Estimates for ideal, clean interfaces

We ran surrogate r2SCAN+rVV10 on a film of tetragonal magnesium fluoride (101) on zircon-type NbBO4(110) and found that its work of separation is 1.45 J/m².
We ran surrogate r2SCAN+rVV10 on a film of cubic YPd3(111) on fcc gold(100) and found that its work of separation is 2.93 J/m².
When a film of hexagonal hafnium diboride (10-11) on γ-AgI(111)B is calculated with surrogate r2SCAN+rVV10 (remark: this method failed a lab check: work of separation), the work of separation is 1.29 J/m².
When Pm-3m ScPt3(111) on Fd-3m ScNi2(111) is calculated with surrogate r2SCAN+rVV10, the work of separation is 4.09 J/m².
We ran surrogate r2SCAN+rVV10 on Pm-3m NbIr3(100) on Pm-3m MgAu(111) and found that its work of separation is 3.56 J/m².
When a film of hexagonal palladium silicide (11-21) on hexagonal magnesium(0001) is calculated with surrogate r2SCAN+rVV10, the work of separation is 2.26 J/m².
We ran surrogate r2SCAN+rVV10 on a film of bcc chromium(111) on cubic lithium telluride (111) (remark: this method failed a lab check: work of separation) and found that its work of separation is 1.26 J/m².
We ran surrogate r2SCAN+rVV10 on a film of orthorhombic SrSn(111) on D0a TaNi3(001) and found that its work of separation is 2.42 J/m².